Surrogate-model predictions

[ML-r2SCAN+rVV10] film of L12 CuAu3(100) on cubic NbRuSb(110) (remark: this method failed a lab check: work of separation): work of separation per unit area = 2.77 J/m²
[ML-r2SCAN+rVV10] film of bcc V(100) on hexagonal MoS2(0001) (remark: this method failed a lab check: work of separation): work of separation per unit area = 2.35 J/m²
[ML-r2SCAN+rVV10] film of hexagonal MoTe2(0001) on trigonal BaMg2Sb2(0001): work of separation per unit area = 0.37 J/m²
[ML-r2SCAN+rVV10] film of TiSi2(001) [Fddd] on L10 MnPt(101): work of separation per unit area = 3.61 J/m²
[ML-r2SCAN+rVV10] film of fcc Co(110) on β-Ta2N(11-2-1): work of separation per unit area = 4.02 J/m²
[ML-r2SCAN+rVV10] film of hexagonal VB2(10-11) on hexagonal Nb2AlC(0001): work of separation per unit area = 5.03 J/m²
[ML-r2SCAN+rVV10] film of cubic HoTl(110) on rhombohedral As(0001): work of separation per unit area = 1.28 J/m²
[ML-r2SCAN+rVV10] film of hexagonal Hf(10-10) on cubic VH2(110): work of separation per unit area = 3.47 J/m²
[ML-r2SCAN+rVV10] film of rock-salt TbTe(100) on hexagonal HfB2(11-20): work of separation per unit area = 1.87 J/m²
[ML-r2SCAN+rVV10] film of orthorhombic SrCaGe(100) on rhombohedral Th3N4(0001): work of separation per unit area = 0.75 J/m²
[ML-r2SCAN+rVV10] film of tetragonal Ta2Ni(110) on fcc Ni(111): work of separation per unit area = 5.36 J/m²
[ML-r2SCAN+rVV10] Pnma GeSe(100) on F-43m YNiBi(110): work of separation per unit area = 1 J/m²